compound; space group; system; method; remark; result
crystalline Ta3MoC4/a-HfSiO4; -; -; ML-r²SCAN; "a learned potential made the glass; this method failed a lab check"; Φm,eff 4.4 eV
AgBe4VO7; P63mc, No. 186; -; ML-HSE; -; estimated E_gap 2.5 eV
(210) Mn3Pt2 surface; P4/mbm, No. 127; -; an ML model of the study of adsorption in HSE06 (starting from r2SCAN's structures); -; HSE06 adsorption energy of H -0.6 eV
amorphous germanium-silicon-arsenic-tellurium (10 at.% Ge, 5 at.% Si, 4 at.% As and 81 at.% Te); -; -; ML-r2SCAN+D3; a learned potential made the glass; estimated band gap excluding tail states 1.0 eV
amorphous As80Al20 oxide; -; -; ML-r2SCAN+rVV10; a learned potential made the glass; formation energy -1.8 eV/atom
Cd2SnSiAs4; I-4, No. 82; N_Si defect; an ML model of the study of a defect (r2SCAN+rVV10, against HSE06's band edges); further charges may be stable; defect formation energy (DFE) with EF at the center of the band gap, under defect-favoring growth conditions 3.4 eV
(100) Cr3Co2SiC surface; Fd-3m, No. 227; -; ML-r²SCAN; -; surface formation energy 2.9 J m-2
GaAl5P2As4; P-4m2; -; ML-r²SCAN; -; electronic dielectric permittivity εel (r2SCAN meta-GGA) 8
monolayer α-In2Se3 (tetrahedral In down) on Sb(01-12); -; -; ML-r2SCAN+rVV10; -; work of adhesion W_adh for rigid separation 0.3 J m-2
(111) ZrMnFe3Ru3C2 surface; Pm-3m, No. 221; -; ML-r²SCAN; -; workfunction 4.6 eV
Ca3SbAlO3; P63/mmc, No. 194; -; ML-r²SCAN; -; average lattice thermal conductivity κL at 300 K without isotope scattering (Boltzmann transport equation, r2SCAN) 2.8 W/m-K
Ba2InZr4; I4/mmm; -; ML-r2SCAN+rVV10; -; G 18 GPa
(001) MnAg3Ga surface; C2/c, No. 15; -; ML-r²SCAN; -; workfunction 4.3 eV
HfZrO4; P-1, No. 2; N_O defect; ML-r2SCAN with HSE06 band edges; further charges may be stable; (-1/0) defect level above the top of the valence band 2.1 eV
Cd4OSe3; Pmn21, No. 31; Y_Cd defect; ML-HSE; further charges may be stable; (0/+1) defect level above the top of the valence band 1.2 eV
Sc8Tl3In21S48; R-3; temperature: 300; ML-r2SCAN+rVV10; -; average lattice thermal conductivity κL at 300 K without isotope scattering (Boltzmann transport equation, r2SCAN) 1.5 W/m-K
Rb2SnF4; Pnma, No. 62; -; ML-r²SCAN; -; electron effective mass 1.2 m₀
LaAl3; Pm-3m; -; ML-r2SCAN, from the Fermi surface; -; direction-averaged plasma frequency 5.6 eV
CaCu2Fe2; I4/mmm, No. 139; -; ML-r²SCAN; -; bulk modulus B0 84 GPa
Ag2BeSiSe2S2; P2, No. 3; -; ML-r²SCAN; -; electron effective mass 0.25 m₀
La2Sn3O9; Pmn21, No. 31; -; ML-r²SCAN; -; E_form -2.6 eV/atom
Ca4CoO6; R-3c, No. 167; -; ML-r2SCAN+U; -; electron effective mass 6 m₀
P-62m Pd2Si(10-10) on P-3m1 CaMg2N2(0001); -; -; ML-r2SCAN+rVV10 with HSE06 band edges; this method failed a lab check; n-SBH 2.2 eV
dehydrated K-natrolite (K2Al2Si3O10); -; -; ML-r²SCAN; -; high-frequency relative permittivity 2.3
Ge(111) [Fd-3m] covered by AgI(100) [F-43m]; -; -; ML-r2SCAN+rVV10 with HSE06 band edges; -; VBO (AgI relative to Ge) -1.1 eV
C3H18N9O8Ta; Pc, No. 7; -; ML-r2SCAN+rVV10; -; electron effective mass 13 m₀
Zn3Ge5Re4O6N10; R3m, No. 160; -; ML-r²SCAN; -; electronic dielectric permittivity εel (r2SCAN meta-GGA) 6.9
LiAgBi2S4; P2/m, No. 10; Vac_Ag defect; ML-HSE; further charges may be stable; (-1/0) defect level above the top of the valence band 0.0 eV
In(001)/1L-ZrNCl; -; -; ML-r2SCAN+rVV10; -; work of adhesion W_adh for rigid separation 0.3 J m-2
Tl4Ti5O12; C2/c, No. 15; -; ML-r²SCAN; -; valence-band hole effective mass 1.8 m₀
2L-Ta2CS2; -; -; ML-r2SCAN+rVV10; this method failed a lab check; energy per unit area required to separate the layers 0.38 J m-2
NaCu3Co4O12; P3m1, No. 156; -; ML-HSE; -; estimated E_gap 0.2 eV